{"formula": "Ca2LaIrPt", "sg": "C2/m, monoclinic", "xc": "ML-PBEsol + SOC", "bulk resistivity at room temperature [uOhm cm]": 38.9}
{"formula": "CsNaCdS2", "sg": "I-4m2, tetragonal", "xc": "ML-r²SCAN and r²SCAN+rVV10", "static relative permittivity": 8.9}
{"formula": "rock salt-structured NbC(001) covered by Re(0001)", "xc": "ML-r²SCAN+rVV10", "remark": "this method failed a lab check", "W_sep [J/m^2]": 3.69}
{"formula": "amorphous Ta43Hf32Al15Fe10 oxide", "xc": "ML-r²SCAN+rVV10", "remark": "a learned potential made the glass", "mass density (ρ) [g/cm³]": 7.60}
{"formula": "Pd", "case": "dilute Zr dopant", "xc": "ML-r2SCAN", "impurity solution energy relative to its pure element [eV]": -3.67}
{"formula": "ML GaTe contacted by Ag(110)", "xc": "ML-r²SCAN+rVV10 with HSE06 band edges", "remark": "this method failed a lab check", "n-type Schottky barrier [eV]": 0.39}
{"formula": "interface of In0.3125Ga0.6875As0.4375P0.5625 with Ga0.5625In0.4375As, pseudomorphic on GaAs0.375Sb0.625(001)", "xc": "ML-HSE06 + SOC", "remark": "this method failed a lab check", "valence band step from In0.4375Ga0.5625As to In0.3125Ga0.6875As0.4375P0.5625 [eV]": -0.05}
{"formula": "interface of Ga0.75In0.25P with In0.25Al0.75As0.1875Sb0.8125, pseudomorphic on AlSb(001)", "xc": "ML-HSE06 + SOC", "remark": "this method failed a lab check", "valence band step from In0.25Al0.75As0.1875Sb0.8125 to In0.25Ga0.75P [eV]": -0.09}
{"formula": "ZnPdCa", "sg": "P-62c, hexagonal", "xc": "ML-r2SCAN", "remark": "without LO-TO splitting", "highest optical phonon frequency at Γ [1/cm]": 215}
{"formula": "amorphous SiO2/HfO2 gate stack with 50% Al–50% Ge oxide dipole layer", "xc": "ML-r2SCAN", "remark": "a learned potential made the glass; this method failed a lab check; the HfO2 is largely crystalline", "shift in threshold voltage [V]": 0.121}
{"formula": "SrNiF5", "sg": "P212121, orthorhombic", "xc": "ML-r²SCAN+U and HSE06", "static relative permittivity": 7.3}
{"formula": "(120)-oriented Hg2PtSnSe4 surface", "sg": "I-4, tetragonal", "xc": "ML-r²SCAN+rVV10", "workfunction [eV]": 5.13}
{"formula": "amorphous HfO2 covered by Ir3Al, with 7 O/nm² at the interface", "xc": "ML-r2SCAN", "remark": "a learned potential made the glass; this method failed a lab check", "effective metal work function [eV]": 5.06}
{"formula": "WAg2S4 in bilayer form", "xc": "ML-r²SCAN+rVV10", "remark": "this method failed a lab check", "work of separation W_sep [J/m^2]": 0.235}
{"formula": "LaTi2Rh3", "sg": "P6/mmm, hexagonal", "xc": "ML-r2SCAN", "predicted energy gap [eV]": 0.00}
{"formula": "tetragonal Hf5Te4(110) on cubic LiCl(100)", "xc": "ML-r²SCAN+rVV10 with HSE06 band edges", "remark": "this method failed a lab check", "n-type Schottky barrier [eV]": 2.94}
{"formula": "SrCaB4Se12", "sg": "Cmce", "case": "B vacancy", "xc": "ML-r²SCAN with HSE06 band edges", "remark": "further charges may be stable", "(0/1-) level relative to the valence band maximum [eV]": 0.95}
{"formula": "KCr27S42", "sg": "P-3, trigonal", "xc": "ML-HSE06+D3", "E_form [eV atom⁻¹]": -0.98}
{"formula": "monolayer WSi2N4 on Ag(111)", "xc": "ML-r²SCAN+rVV10", "ideal work of separation (unrelaxed) [J/m^2]": 0.45}
{"formula": "interface of Ba0.5Sr0.5Sn0.25Ge0.75O3 with PbTiO3, pseudomorphic on Ba0.5Sr0.5Sn0.25Ge0.75O3(001)", "xc": "an ML model of a dielectric-dependent hybrid + SOC", "remark": "this method failed a lab check", "valence band step from PbTiO3 to Ba0.5Sr0.5Sn0.25Ge0.75O3 [eV]": -1.12}
{"formula": "amorphous As25Sb26Ge11Te38", "xc": "ML-r²SCAN+D3", "remark": "a learned potential made the glass", "energy of formation per atom [eV atom⁻¹]": 0.05}
{"formula": "Np2RuPdC", "sg": "P4/mmm, tetragonal", "xc": "ML-r2SCAN", "predicted energy gap [eV]": 0.00}
{"formula": "Na3Sr2Al5", "sg": "Ibam", "case": "(101) surface", "xc": "an ML model of the study of adsorption in HSE06 (starting from r²SCAN+rVV10's structures)", "E_ads(H) from HSE06 [eV]": -0.53}
{"formula": "PtAl2/Ga2AsP(110) contact", "xc": "ML-r2SCAN", "areal energy density of the interface [J/m^2]": 1.00}
{"formula": "CuNb2O6", "sg": "R3m, rhombohedral", "xc": "ML-r2SCAN", "remark": "without LO-TO splitting", "highest optical phonon frequency at Γ [1/cm]": 887}
{"formula": "LuNbO4", "sg": "P2/c, monoclinic", "case": "oxygen diffusion via vacancies, ion charge: -2, path: the easiest", "xc": "ML-r²SCAN on a learned potential's paths", "migration energy [eV]": 0.84}
{"formula": "C2/m TaAs2(10-1) on Pm-3m BaZrO3(100)", "xc": "ML-r²SCAN+rVV10 with HSE06 band edges", "remark": "this method failed a lab check", "n-type Schottky barrier [eV]": 2.16}
{"formula": "Ba2Pd3Al5", "sg": "Ibam, orthorhombic", "xc": "ML-r2SCAN", "Drude plasma energy ħΩ_p [eV]": 2.85}
{"formula": "hexagonal Nb3S4(10-10) on a monoclinic Cu6Sn5(110) substrate", "xc": "ML-r²SCAN+rVV10", "remark": "this method failed a lab check", "W_sep [J/m^2]": 1.44}
{"formula": "CdIn2SiAs4", "sg": "I-42m, tetragonal", "case": "at 300 K", "xc": "ML-r²SCAN+rVV10", "monoisotopic lattice thermal conductivity [W/m-K]": 9.2}
{"formula": "CrTe2 in bilayer form", "xc": "ML-r²SCAN+rVV10", "remark": "this method failed a lab check", "work of separation W_sep [J/m^2]": 0.509}
{"formula": "Sn", "sg": "I41/amd, tetragonal", "case": "dilute Ni dopant", "xc": "ML-r2SCAN", "impurity solution energy relative to its pure element [eV]": 0.56}